Compound, Symmetry, Theory, Result
ordered MgTe0.25Se0.5S0.25, "P-4m2, No. 115", ML-HSE, ε_∞ 4.36
Al21Tl8SbO44, "P2_1/c, No. 14", "ML-HSE06, on the structure from r2SCAN+rVV10", ε_∞ 3.64
NaGdAs2O7, "C2, No. 5", ML-r²SCAN, ε_∞ 3.01
CdV2O2F8, "P-1, No. 2", ML-HSE, ε_∞ 2.45
MgHfSO6, "P-31c, No. 163", ML-r²SCAN, ε_∞ 3.58
Sr2P2Se6, "P2_1/c, No. 14", ML-r2SCAN and r2SCAN+rVV10, ε_∞ 5.73
copper aluminum ditelluride (CuAlTe2), "Pmc2_1, No. 26", ML-r²SCAN, optical dielectric constant calculated with r2SCAN 8.5
NaIn2AgPbS6, "P2_1, No. 4", ML-r2SCAN and r2SCAN+rVV10, ε_∞ 6.65
gadolinium zirconate (Gd2Zr2O7), "Pmm2, No. 25", ML-r²SCAN, ε_∞ 4.62
CdVS3Cl, "Pnma, No. 62", ML-r²SCAN, ε_∞ 7.25
Ra2MgSb2, Ibam, ML-r2SCAN and r2SCAN+rVV10, ε_∞ 8.6
Rb2AsTe2, C2/m, ML-r²SCAN, optical dielectric constant calculated with r2SCAN 5.53
B4AsP3, "Pmn2_1, No. 31", ML-r²SCAN, optical dielectric constant calculated with r2SCAN 9.2
Ca8AcLa3Ta3NbN16, "C2/c, No. 15", ML-r²SCAN, optical dielectric constant calculated with r2SCAN 6.94
CaBiCrO5, "P2_1/c, No. 14", ML-HSE, ε_∞ 4.16
Sr2Ag2CoO2Se2, "I4/mmm, No. 139", ML-r2SCAN and PBEsol+U, ε_∞ 7.51
RbK2Au3As2, "R-3m, No. 166", ML-r²SCAN, optical dielectric constant calculated with r2SCAN 8.4
strontium aluminate (SrAl2O4), "P-3c1, No. 165", ML-r²SCAN, optical dielectric constant calculated with r2SCAN 2.77
ScGaTe2Se, Pnma, ML-r²SCAN, optical dielectric constant calculated with r2SCAN 8.5
Mg2O(CN2), "P6_3/mmc, No. 194", ML-r²SCAN, optical dielectric constant calculated with r2SCAN 3.11
zinc tantalate (ZnTa2O6), "P2_1/c, No. 14", "ML-HSE06, on the structure from r2SCAN+U", ε_∞ 4.63
BaMgNiF6, P-31c, ML-HSE, ε_∞ 2.07
Lu4TeSCl8, "Cmce, No. 64", ML-r²SCAN, optical dielectric constant calculated with r2SCAN 3.65
LiFe8F27, "P1, No. 1", ML-HSE, ε_∞ 2.66
SrSiF6·2H2O, "C2/m, No. 12", ML-r²SCAN, ε_∞ 2.02
Sr2Cu2Te3, "C2/m, No. 12", ML-HSE, ε_∞ 7.25
Ba2La2Se5, "Pnma, No. 62", ML-r²SCAN, optical dielectric constant calculated with r2SCAN 6.12
NaCoAsO4, "Cc, No. 9", "ML-HSE06, on the structure from r2SCAN+U", ε_∞ 2.85
In2HfF6, P-3m1, ML-HSE, ε_∞ 3.45
Ca3Ti2MoO9, "C2/m, No. 12", ML-HSE, ε_∞ 5.61
Ca3Sb2N2S4, "R-3m, No. 166", ML-r2SCAN and r2SCAN+rVV10, ε_∞ 7.45
CrHfTiO7, "C2/m, No. 12", ML-r²SCAN, optical dielectric constant calculated with r2SCAN 4.52